# Neural-network predictions for possibly hypothetical materials

Task: estimate the ML-DFT-r2SCAN result for CaCuZnMnSe4 (Pm, No. 6) (remark: without LO-TO splitting).
Answer: ω_max(Γ) 259 1/cm